C5H4N2O3S2 (P-1) by ML-r²SCAN+rVV10 -> ω_LO,max at Γ 3343 cm⁻¹
Hf2Mg8BiIrPt11 (P3) by ML-DFT-r2SCAN -> energy of cohesion 5.11 eV per atom